A fitted model's guesses for known or invented materials (not calculations):

| formula | symmetry | system | functional | result |
|---|---|---|---|---|
| CrSnTePt10S | P4/mmm | - | ML-DFT-r2SCAN | elastic constant (C66) 79.2 GPa |
| La6Y16V9Pd6 | P6_3/m | - | ML-DFT-r2SCAN | elastic constant (C44) 23.9 GPa |
| La2Pd4ZnAs3 | P-4m2 | - | ML-DFT-r2SCAN | permittivity at 633 nm (ε1) 1.8 |
| SrCa4Se5 | P-4 | temp. 300 K | ML-r2SCAN+rVV10 | isochoric heat capacity 1.48 MJ/(m³ K) |